ML-r2SCAN+rVV10 gives C8H7N3O3 (space group Cc, #9) an energy of formation of -0.13 eV per atom.
ML-r2SCAN meta-GGA predicts that Sc3GaBi2 (space group P4/mmm) has an energy of formation of -0.63 eV per atom.
ML-r2SCAN meta-GGA predicts that TiZn9 (space group C2/m) has an energy of formation of -0.07 eV per atom.
ML-HSE06 hybrid DFT predicts that Ca9I2O12 (space group P-3m1) has an energy of formation of -2.39 eV per atom.